Neural-network predictions for possibly hypothetical materials

We ran ML-r²SCAN+U on ZrVO(BO3) [Pc, No. 7] and found that its hole mass is 5.2 m_e. We ran ML-DFT-r2SCAN on ScRhB [P-62m, No. 189] and found that its bulk modulus is 196 GPa. We ran ML-r²SCAN+rVV10 on Cd4ZnSe5 [I-4, No. 82] and found that its hole mass is 0.74 m_e. We ran ML-r²SCAN with HSE06 band edges on an O substitutional on F (O_F) in Ra2Sr3F10 [C2/m, No. 12] (remark: further charges may be stable) and found that its transition level above valence band (0/-1) is 4.25 eV. We ran ML-DFT-PBEsol on Ac2Si2As2P3H [P21] and found that its bulk modulus is 61 GPa. When Ni3CuSb8 [R-3] is calculated with ML-DFT-r2SCAN, the estimated band gap is 0.00 eV. When AgTiTe3 [P21/c, No. 14] is calculated with ML-DFT-r2SCAN (remark: without LO-TO splitting), the top optical phonon is 238 cm⁻¹. We ran ML-DFT-r2SCAN on La3Zn16MoIr2 [P4mm, No. 99] and found that its plasma frequency is 3.13 eV. When Sb2Te3 [P-3c1, No. 165] (temperature: 300 K) is calculated with ML-r²SCAN+rVV10, the isotopically pure lattice thermal conductivity is 1.44 W/(m K). We ran ML-r²SCAN+rVV10 on the MoSi2(110) (molybdenum disilicide structure)/Mo(110) interface (remark: this method failed a lab check) and found that its work of separation is 4.92 J/m². When the (0 1 0) surface of Ti3InN [Cmcm, No. 63] is calculated with ML-DFT-PBEsol, the work function is 4.38 eV. When C14H32Br2O8As2 [P-1, No. 2] is calculated with ML-r²SCAN+rVV10, the hole mass is 13.0 m_e. We ran ML-r²SCAN+rVV10 on ZnScAsSe [R3m, No. 160] (remark: without LO-TO splitting) and found that its top optical phonon is 283 cm⁻¹. We ran ML-DFT-r2SCAN on the (1 1 0) surface of Li2RhAl [F-43m, No. 216] and found that its work function is 3.85 eV. When CaSb2O4 [C2/m, No. 12] is calculated with ML-DFT-r2SCAN, the bulk modulus is 27.5 GPa. We ran ML-r²SCAN with HSE06 band edges on a Zr substitutional on Sc (Zr_Sc) in ScFeO3 [Pnma, No. 62] (remark: further charges may be stable) and found that its transition level above valence band (+1/0) is 3.38 eV.